Machine-learning estimates, not calculations

rhombohedral perovskite AlLaO3, iron–tantalum defect pair (FeLa–TaAl) by surrogate HSE06 → binding energy for Fe_{La}⁻ + Ta_{Al}⁺ ⇌ (Fe_{La}–Ta_{Al})⁰ (energy released on pairing) 0.82 eV
zinc-blende GaAs in F-43m, La on Ga's site next to Sn on Ga's site by ML-predicted HSE06 → binding energy for La_{Ga}⁰ + Sn_{Ga}⁺ ⇌ (La_{Ga}–Sn_{Ga})⁺ (energy released on pairing) -0.01 eV
bixbyite In2O3, arsenic–tin defect pair (AsO–SnIn) by ML-predicted HSE06 → binding energy for As_{O}⁻ + Sn_{In}⁺ ⇌ (As_{O}–Sn_{In})⁰ (energy released on pairing) 0.69 eV
beta-N4Si3, boron–gallium defect pair (BSi–GaSi) by ML-predicted HSE06 → binding energy for Fermi energy at the valence band edge (energy released on pairing) 0.66 eV
quartz-type GeO2, zinc–vacancy defect pair (ZnGe–VO) by estimated HSE06 → binding energy for Zn_{Ge}⁰ + V_{O}²⁺ ⇌ (Zn_{Ge}–V_{O})²⁺ (energy released on pairing) 1.65 eV
sinoite (N2OSi2), carbon–iodine defect pair (CN–IO) by ML-estimated HSE06 → binding energy for neutral pair from neutral constituents (energy released on pairing) 3.61 eV
GaSb, carbon–zinc defect pair (CSb–ZnGa) by estimated HSE06 → binding energy for C_{Sb}⁻ + Zn_{Ga}⁻ ⇌ (C_{Sb}–Zn_{Ga})²⁻ (energy released on pairing) -0.21 eV
α-Al2O3 in R-3c, rhombohedral, phosphorus–zirconium defect pair (PO–ZrAl) by surrogate HSE06 → binding energy for P_{O}⁻ + Zr_{Al}⁺ ⇌ (P_{O}–Zr_{Al})⁰ (energy released on pairing) 1.09 eV
diamond (C), hydrogen–hydrogen defect pair (H_{C}–H_{i}) by ML-predicted HSE06 → binding energy for Fermi energy at mid-gap (energy released on pairing) 2.35 eV
rutile O2Ti in P4_2/mnm, tetragonal, arsenic–magnesium defect pair (AsTi–MgTi) by surrogate HSE06 → binding energy for As_{Ti}⁺ + Mg_{Ti}²⁻ ⇌ (As_{Ti}–Mg_{Ti})⁻ (energy released on pairing) 0.21 eV
cubic BN in F-43m, cubic, strontium–carbon defect pair (Sr_{B}–C_{i}) by surrogate HSE06 → binding energy for Fermi energy at mid-gap (energy released on pairing) 1.65 eV
GaN, germanium–zinc defect pair (GeGa–ZnGa) by estimated HSE06 → binding energy for Fermi energy at the conduction band edge (energy released on pairing) 0.52 eV
4H-CSi in P6_3mc, hexagonal, palladium–chlorine defect pair (Pd_{C}–Cl_{i}) by ML-estimated HSE06 → binding energy for Pd_{C}²⁻ + Cl_{i}⁺ ⇌ (Pd_{C}–Cl_{i})⁻ (energy released on pairing) 2.02 eV
wurtzite AlN in P63mc, Mn on Al's site next to interstitial H by surrogate HSE06 → binding energy for Mn_{Al}⁻ + H_{i}⁺ ⇌ (Mn_{Al}–H_{i})⁰ (energy released on pairing) 1.31 eV
HfZrO4 in Pc, Ba on Hf's site next to interstitial Mn, an ordered alloy by ML-estimated HSE06 → binding energy for Ba_{Hf}²⁻ + Mn_{i}⁰ ⇌ (Ba_{Hf}–Mn_{i})²⁻ (energy released on pairing) 0.32 eV
monoclinic O2Zr in P2_1/c, monoclinic, barium–hafnium defect pair (BaZr–HfZr) by ML-predicted HSE06 → binding energy for neutral pair from neutral constituents (energy released on pairing) 0.04 eV
β-Ga2O3 in C2/m, monoclinic, arsenic–potassium defect pair (AsO–KGa) by estimated HSE06 → binding energy for Fermi energy at mid-gap (energy released on pairing) 2.62 eV
cuprite (Cu2O), silver–iron defect pair (Ag_{Cu}–Fe_{i}) by ML-HSE06 → binding energy for neutral pair from neutral constituents (energy released on pairing) 0.18 eV
CdTe, carbon–fluorine defect pair (CTe–FTe) by estimated HSE06 → binding energy for neutral pair from neutral constituents (energy released on pairing) 1.31 eV
ceria (CeO2), potassium–nickel defect pair (K_{i}–Ni_{i}) by ML-predicted HSE06 → binding energy for K_{i}⁺ + Ni_{i}³⁺ ⇌ (K_{i}–Ni_{i})⁴⁺ (energy released on pairing) -0.22 eV
SeZn, sodium–oxygen defect pair (Na_{i}–O_{i}) by ML-predicted HSE06 → binding energy for Na_{i}⁺ + O_{i}⁰ ⇌ (Na_{i}–O_{i})⁺ (energy released on pairing) 0.28 eV
alpha-BeO, rhenium–tellurium defect pair (ReBe–TeO) by ML-HSE06 → binding energy for Re_{Be}²⁺ + Te_{O}⁰ ⇌ (Re_{Be}–Te_{O})²⁺ (energy released on pairing) 1.12 eV
orthorhombic HfO2 in Pca2_1, orthorhombic, boron–silicon defect pair (BHf–SiHf) by estimated HSE06 → binding energy for Fermi energy at mid-gap (energy released on pairing) 0.92 eV
zinc-blende AlAs in F-43m, Be on Al's site next to interstitial Ni by ML-estimated HSE06 → binding energy for Fermi energy at the conduction band edge (energy released on pairing) 0.23 eV
molybdenite (MoS2) in P6_3/mmc, hexagonal, beryllium–tungsten defect pair (BeMo–WMo) by ML-estimated HSE06 → binding energy for Be_{Mo}⁰ + W_{Mo}⁰ ⇌ (Be_{Mo}–W_{Mo})⁰ (energy released on pairing) -0.03 eV
α-quartz SiO2 in P3221, F on O's site next to S on O's site by estimated HSE06 → binding energy for Fermi energy at the conduction band edge (energy released on pairing) 0.72 eV
GaP, carbon–nickel defect pair (C_{i}–Ni_{i}) by ML-HSE06 → binding energy for neutral pair from neutral constituents (energy released on pairing) 0.94 eV
Si, lithium–nitrogen defect pair (LiSi–NSi) by ML-predicted HSE06 → binding energy for Li_{Si}⁻ + N_{Si}⁺ ⇌ (Li_{Si}–N_{Si})⁰ (energy released on pairing) 2.29 eV
monoclinic GaInO4Zn in P2/m, monoclinic, lanthanum–tin defect pair (LaGa–SnIn), chemically ordered alloy by ML-estimated HSE06 → binding energy for La_{Ga}⁰ + Sn_{In}⁺ ⇌ (La_{Ga}–Sn_{In})⁺ (energy released on pairing) 0.07 eV
cubic O3Y2 in Ia-3, cubic, selenium–silicon defect pair (SeO–SiO) by ML-HSE06 → binding energy for neutral pair from neutral constituents (energy released on pairing) 1.15 eV
cassiterite (O2Sn), zinc–fluorine defect pair (Zn_{Sn}–F_{i}) by surrogate HSE06 → binding energy for Zn_{Sn}⁻ + F_{i}⁰ ⇌ (Zn_{Sn}–F_{i})⁻ (energy released on pairing) 0.97 eV
cubic AsB, sodium–iron defect pair (Na_{B}–Fe_{i}) by ML-HSE06 → binding energy for Na_{B}²⁻ + Fe_{i}⁰ ⇌ (Na_{B}–Fe_{i})²⁻ (energy released on pairing) 0.69 eV